Machine-learning estimates, not calculations

Task: estimate the ML-r2SCAN+rVV10 result for I4<sub>1</sub>/amd Sn(100) on top of C2/m Pt<sub>3</sub>Si(11-1).
Answer: work of separation 2.37 J/m²

Q: What does ML-r2SCAN+rVV10 give for Fm-3m Cu(111) on top of Cmcm TiSi<sub>2</sub>(021)?
A: The work of separation is 2.89 J/m².

Task: estimate the ML-r2SCAN+rVV10 result for R-3m PtTe(0001) on Ccce AuSn4(010).
Answer: work of separation 0.51 J/m²

Q: What does ML-r2SCAN+rVV10 give for Fd-3m Fe<sub>3</sub>O<sub>4</sub>(100) on top of Pm-3m CsCl(100) (remark: this method failed a lab check: work of separation)?
A: The work of separation is 0.67 J/m².